# Values estimated by a neural network for known or invented materials

Calculations on triclinic C11H15ClN2O3S (#2) with ML-r²SCAN yield a clamped-ion dielectric permittivity ε(∞) of 2.7.
Calculations on the point defect Sn_Ga in monoclinic digallium tritelluride (#9) with ML-DD-RSH-CAM (remark: further charges may be stable) yield a (0/-1) acceptor level above the valence band of 1.0 eV.
With ML-r²SCAN, we obtain for the (01-15) surface of CsRbSiO3 (R3) a valence band maximum below the vacuum level of 3.5 eV.
Calculations on triclinic C18H14BrN3O2S (#2) with ML-HSE yield an estimated E_gap of 3.3 eV.
With ML-r²SCAN, we obtain for the (100) surface of Ti3IrN (Pm-3m) a surface formation energy of 2.2 J/m².
With ML-HSE, we obtain for rhombohedral Hf1 N5 Sr1 Y3 (#160) a heat of formation of -1.6 eV/atom.
With ML-r²SCAN, we obtain for a neutral Cs vacancy in BaCsSF (P4/nmm) (Cs-rich) a formation energy E_f of 3.7 eV.
With ML-r²SCAN+rVV10 with HSE06 band edges, we obtain for HfGeTe4(010)/YCuO2(11-20) a valence band offset of HfGeTe4 with respect to YCuO2 of 0.8 eV.
Calculations on amorphous Al-Ca-Nb-Zr-O-N (cation ratio Al:Ca:Nb:Zr = 47:34:10:9, N/(N+O) = 0.31) with ML-r²SCAN (remark: a learned potential made the glass) yield a total dielectric constant (electronic + ionic) of 13.
Calculations on the (001) face of orthorhombic K1 Li1 S2 Sn1 Te1 (#62) with ML-r²SCAN+rVV10 yield a valence band maximum below the vacuum level of 5.2 eV.
With ML-r²SCAN+rVV10, we obtain for monoclinic Cd3 In1 Se4 (#15) an unscreened plasma frequency of 2.3 eV.
With ML-r²SCAN with HSE06 band edges, we obtain for the point defect v_Zn in orthorhombic Ni3 O4 Zn1 (#31) (at the chemical potential limit most favorable to the defect) (remark: further charges may be stable) a midgap formation energy of 2.4 eV.
With ML-r²SCAN+rVV10, we obtain for monoclinic Cr4 Cu1 In2 S4 Zn1 (#6) a shear elastic modulus of 27 GPa.
Calculations on the (010) surface of AgCdFeS3 (Cm) (from the bulk band edges) with ML-HSE yield a valence band maximum below the vacuum level of 6.5 eV.
With ML-r²SCAN, we obtain for CaLaGe2 (Amm2) an average linear thermal expansion coefficient at 300 K of 13 ppm/°C.
Calculations on the Si–Ru antisite pair in orthorhombic Ru6 Si1 V5 (#65) (charge: 0) with ML-r²SCAN yield a ΔE for site exchange of a nearby atom pair of 0.8 eV.